Estimated by a model fitted to DFT

With ML-r²SCAN+rVV10, we obtain for fcc Al(100)/rhombohedral RbTbSe2(0001) (remark: this method failed a lab check: work of separation) a work of separation of 0.29 J/m2.

With ML-r²SCAN+rVV10, we obtain for orthorhombic Pd2B(110)/hexagonal WC(10-10) a work of separation of 2.45 J/m2.

Calculations on cubic HfRu(110)/fcc Rh(110) with ML-r²SCAN+rVV10 yield a work of separation of 5.18 J/m2.

Calculations on hexagonal WC(10-10)/fcc Al(110) with ML-r²SCAN+rVV10 yield a work of separation of 3.63 J/m2.